Surrogate-model predictions for known or invented materials

| crystal | space group | method | onset of direct absorption at 10 per μm [eV] |
|---|---|---|---|
| Fr4H6W3F19 | C2221 | ML-r²SCAN+rVV10 shifted to the HSE06 gap | 5.05 |
| MgBaGe2As4 | I-4 | ML-r²SCAN shifted to the HSE06 gap | 1.97 |